Estimates for ideal, clean interfaces

Formula; Functional; Work of interfacial separation [J/m^2]
rhombohedral Ca2Pt3O8(0001)/hexagonal NaO(0001) junction; surrogate r2SCAN+rVV10; 1.34